Approximate values from a learned model for known or invented materials.

intermetallic Co2Al3Pt (space group C2/m, #12) / ML-HSE06 / estimated band gap: 0.00 eV
Li2UZrN4 (lithium uranium zirconium nitride) (space group R3, #146) / ML-HSE06 / estimated band gap: 2.58 eV
Cu2SnPoS2 (space group C2, #5) / ML-QSGW / estimated band gap: 0.81 eV
La2MgTe4 (lanthanum magnesium telluride) (space group I-42d, #122) / ML-G0W0 with spin-orbit coupling / estimated band gap: 1.83 eV